Estimates for ideal, clean interfaces

surrogate r²SCAN+rVV10 gives tetragonal PdS(001) with a cubic LaPd3(100) overlayer (remark: this method failed a lab check: work of separation) an interface separation energy of 2.63 J/m².
surrogate r²SCAN+rVV10 gives P6/mmm NbB2(10-11) on I-42d CuAlSe2(101) (remark: this method failed a lab check: work of separation) an interface separation energy of 1.12 J/m².
surrogate r²SCAN+rVV10 predicts that cubic NiMnSb(111) with a bcc Na(100) overlayer has an interface separation energy of 1.1 J/m².
surrogate r²SCAN+rVV10 gives Fd-3m Ti2C(100) on Im-3m Na(100) an interface separation energy of 0.89 J/m².
surrogate r²SCAN+rVV10 predicts that orthorhombic HfSi2(010) with a cubic YPt3(110) overlayer has an interface separation energy of 4.37 J/m².
surrogate r²SCAN+rVV10 gives P4/mbm Nb3B2(110) on Fm-3m LaMg3(110) an interface separation energy of 3.21 J/m².
surrogate r²SCAN+rVV10 gives CsCl-type YbIn(111) with a fcc Au(100) overlayer an interface separation energy of 2.55 J/m².
surrogate r²SCAN+rVV10 gives cubic CaO(100) with a scheelite-type CaZnF4(001) overlayer an interface separation energy of 0.96 J/m².
surrogate r²SCAN+rVV10 predicts that P63/mmc Zr(0001) on I-42d CuGaSe2(101) (remark: this method failed a lab check: work of separation) has an interface separation energy of 2.53 J/m².
surrogate r²SCAN+rVV10 gives Pm-3m SrMg(111) on P4/mbm Nb3B2(100) an interface separation energy of 2.48 J/m².
surrogate r²SCAN+rVV10 predicts that Ti(0001) in contact with scheelite-type CaWO4(112) (remark: this method failed a lab check: a work of adhesion's change between two substrates) has a work of interfacial separation per unit area of 2.32 J/m².
surrogate r²SCAN+rVV10 gives hexagonal Mg(10-10) with a hexagonal Nb4AlC3(0001) overlayer an interface separation energy of 3.03 J/m².
surrogate r²SCAN+rVV10 gives Cu(111) in contact with rock salt-type LiCl(110) (remark: this method failed a lab check: a work of adhesion's change between two substrates) a work of interfacial separation per unit area of 0.53 J/m².
surrogate r²SCAN+rVV10 gives Pb(111) in contact with calcium hexaboride-type LaB6(111) (remark: this method has passed no lab check, and failed one on pairs that react) a work of interfacial separation per unit area of 0.81 J/m².
surrogate r²SCAN+rVV10 gives cubic ZnSe2(100) with a cubic HfN(100) overlayer (remark: this method failed a lab check: work of separation) an interface separation energy of 2.27 J/m².
surrogate r²SCAN+rVV10 gives Fm-3m YB12(110) on I4/mmm CsAuCl3(112) (remark: this method failed a lab check: work of separation) an interface separation energy of 1.27 J/m².